Machine-learning estimates, not calculations

estimated HSE06 hybrid DFT run on cubic CaF2, nearest-neighbor H(i)–S(F) pair (remark: shallow levels aren't counted) finished: charge-state transition level (+1/0) referenced to the VBM = 3.1 eV
ML-estimated HSE06 hybrid DFT run on hafnium zirconium oxide (HfZrO4) (Pc, monoclinic), nearest-neighbor Na(i)–H(i) pair, atomically ordered alloy (remark: shallow levels aren't counted) finished: charge-state transition level (+2/0) referenced to the VBM = 3.76 eV
surrogate HSE06 hybrid DFT run on 4H-SiC, nearest-neighbor O(C)–Ge(C) pair finished: pair binding energy (Ge(C)^0 + O(C)^0 -> (Ge(C)–O(C))^0, positive if bound) = 0.92 eV
ML-estimated HSE06 hybrid DFT run on aluminum arsenide (AlAs), nearest-neighbor Li(i)–v(As) pair finished: pair binding energy (Fermi energy at the valence band edge, positive if bound) = -0.48 eV
estimated HSE06 hybrid DFT run on Si, nearest-neighbor Sc(Si)–Ag(Si) pair (remark: shallow levels aren't counted) finished: charge-state transition level (0/-1) referenced to the VBM = 0.79 eV
ML-estimated HSE06 hybrid DFT run on CuAu-I ordered GaInAs2, nearest-neighbor Sr(In)–Al(In) pair, atomically ordered alloy finished: pair binding energy (Al(In)^0 + Sr(In)^-1 -> (Al(In)–Sr(In))^-1, positive if bound) = 0.07 eV
estimated HSE06 hybrid DFT run on alpha-quartz SiO2 (P3221), Ca on Si's site next to interstitial K (remark: shallow levels aren't counted) finished: charge-state transition level (+1/0) referenced to the VBM = 1.93 eV
ML-estimated HSE06 hybrid DFT run on θ-Al2O3 (C2/m), Se on O's site next to a vacancy of O finished: pair binding energy (Se(O)^0 + v(O)^+2 -> (Se(O)–v(O))^+2, positive if bound) = 0.86 eV
ML-HSE06 hybrid DFT run on aluminum nitride (AlN), nearest-neighbor Sn(Al)–Si(N) pair (remark: shallow levels aren't counted) finished: charge-state transition level (+1/0) referenced to the VBM = 1.77 eV
estimated r2SCAN meta-GGA run on Y2O3 (Ia-3), Ge migration by the interstitial mechanism, bixbyite, charge +2 finished: migration barrier = 1.45 eV
ML-estimated HSE06 hybrid DFT run on wurtzite BeO (P6_3mc, hexagonal), nearest-neighbor Li(Be)–Ga(Be) pair finished: pair binding energy (Ga(Be)^-1 + Li(Be)^-1 -> (Ga(Be)–Li(Be))^-2, positive if bound) = -0.37 eV
ML-estimated HSE06 hybrid DFT run on ZrSiO4 (I41/amd), Ag on Si's site next to interstitial O finished: pair binding energy (Ag(Si)^-3 + O(i)^0 -> (Ag(Si)–O(i))^-3, positive if bound) = 0.55 eV